Rough figures, taken from calculations and perturbed at random

ferroelectric orthorhombic HfO2, N–Ti defect pair (N_O–Ti_Hf) by approximate hybrid DFT (HSE06) -> complex binding energy (energy cost of separating the pair) for (N_O–Ti_Hf)^{•} from N_O^{•} + Ti_Hf^{×} 0.61 eV
wurtzite AlN, O–N defect pair (O_N–N_i) by approximate hybrid DFT (HSE06) (remark: O_N–N_i(+2) is lower with its parts further apart; the host may rearrange around O_N–N_i(+2); the host may rearrange around O_N–N_i(+1)) -> transition level ε(+2/+1) measured from the VBM 0.81 eV
α-quartz O2Si, C–Ge defect pair (C_Si–Ge_Si) by approximate hybrid DFT (HSE06) (remark: the host may rearrange around C_Si–Ge_Si(-2); some electrons of C_Si(-2) may be the host's own; the host may rearrange around C_Si(-2)) -> complex binding energy (energy cost of separating the pair) for n-type limit, EF = Ec 2.06 eV
alpha-Al2O3 (R-3c), La–Zr defect pair (La_Al–Zr_Al) by approximate hybrid DFT (HSE06) -> complex binding energy (energy cost of separating the pair) for (La_Al–Zr_Al)^{••} from La_Al^{•} + Zr_Al^{•} 0.63 eV
zinc-blende SZn (F-43m), Na diffusing interstitially, singly positive by approximate hybrid DFT (HSE06) -> barrier to long-range migration in three dimensions 0.89 eV
rutile GeO2 (P42/mnm), N–vacancy defect pair (N_O–V_O) by approximate hybrid DFT (HSE06) (remark: N_O–v_O(+4) may not be converged) -> complex binding energy (energy cost of separating the pair) for (N_O–V_O)^{••••} from N_O^{••} + V_O^{••} -0.16 eV
YOF (R-3m), Zn migration by the interstitial mechanism, rhombohedral, charge 0 by approximate DFT (r2SCAN) -> energy barrier for migration within the (0 0 1) plane 0.8 eV
HfSiO4 (I41/amd), N on O's site next to Y on Hf's site by approximate hybrid DFT (HSE06) -> complex binding energy (energy cost of separating the pair) for neutral defects 1.51 eV
zinc-blende AlAs (F-43m), vacancy-mediated B diffusion on the Al sublattice, triply negative by approximate DFT (r2SCAN) (remark: The lowest form's or the saddle's largest moves, in the smaller cell and then in HSE06, add up to over 0.8 Å, so HSE06's value is less sure) -> barrier to long-range migration in three dimensions 2.73 eV
zinc-blende CdTe (F-43m), As on Te's site next to a vacancy of Cd by approximate hybrid DFT (HSE06) (remark: As_Te–v_Cd(+3) can rearrange into a lower defect; As_Te–v_Cd can rearrange into a lower defect; the host may rearrange around As_Te(+1)) -> complex binding energy (energy cost of separating the pair) for (As_Te–V_Cd)^{•••} from As_Te^{•} + V_Cd^{×} + 2 h⁺ 2.1 eV
monoclinic ordered Hf0.5Zr0.5O2 (Pc), Y–vacancy defect pair (Y_Zr–V_O), chemically ordered alloy by approximate hybrid DFT (HSE06) -> complex binding energy (energy cost of separating the pair) for (Y_Zr–V_O)′′′ from Y_Zr′ + V_O′′ -0.09 eV
diamond-cubic Ge (Fd-3m), N–vacancy pair (N_Ge–V_Ge) by approximate hybrid DFT (HSE06) -> complex binding energy (energy cost of separating the pair) for n-type limit, EF = Ec 0.98 eV
bixbyite O3Y2, N–vacancy defect pair (N_O–V_Y) by approximate hybrid DFT (HSE06) (remark: N_O–v_Y(-4) may not be converged) -> transition level ε(−3/−4) measured from the VBM 3.85 eV
cubic CaF2 (Fm-3m), Y–vacancy defect pair (Y_Ca–V_F) by approximate hybrid DFT (HSE06) -> transition level ε(+1/0) measured from the VBM 7.68 eV
zinc-blende InP (F-43m), N on P's site next to P on In's site by approximate hybrid DFT (HSE06) -> transition level ε(+2/0) measured from the VBM 0.75 eV
4H-CSi, vacancy–H defect pair (V_Si–H_i) by approximate hybrid DFT (HSE06) (remark: v_Si–H_i can rearrange into a lower defect) -> transition level ε(0/−1) measured from the VBM 1.35 eV
LiTaO3 (R3c), Pd migration by the interstitial mechanism, rhombohedral, charge 0 by approximate DFT (r2SCAN) (remark: In r2SCAN a form with the displaced host atom further from the guest, or the host further rearranged, lies up to 0.4 eV below the lowest compact form) -> energy barrier for migration within the (0 0 1) plane 0.17 eV
diamond-cubic Si (Fd-3m), H diffusing interstitially, singly negative by approximate DFT (r2SCAN) -> barrier to long-range migration in three dimensions 0.08 eV
InGaZnO4 (P2/m), Hf on In's site next to Sn on In's site, an ordered alloy by approximate hybrid DFT (HSE06) -> complex binding energy (energy cost of separating the pair) for p-type limit, EF = Ev -0.18 eV
monoclinic O2Zr, Mg–Si defect pair (Mg_Zr–Si_Zr) by approximate hybrid DFT (HSE06) (remark: the host may rearrange around Mg_Zr–Si_Zr(0)) -> transition level ε(0/−2) measured from the VBM 2.04 eV
rhombohedral LaAlO3 (R-3c), Si on Al's site next to a vacancy of La by approximate hybrid DFT (HSE06) (remark: the host may rearrange around Si_Al–v_La(0)) -> complex binding energy (energy cost of separating the pair) for neutral defects 4.95 eV
cubic diamond (C), Al–P defect pair (Al_C–P_C) by approximate hybrid DFT (HSE06) -> complex binding energy (energy cost of separating the pair) for (Al_C–P_C)^{×} from Al_C′ + P_C^{•} -0.58 eV
wurtzite ZnO (P63mc), Na on Zn's site next to interstitial H by approximate hybrid DFT (HSE06) (remark: a level of Na_Zn may be missing) -> complex binding energy (energy cost of separating the pair) for neutral defects 3.55 eV
ordered zinc-blende In0.5Ga0.5As (P-4m2), vacancy-mediated P diffusion on the As sublattice, singly positive by approximate DFT (r2SCAN) -> energy barrier for migration within the (0 0 1) plane 2.51 eV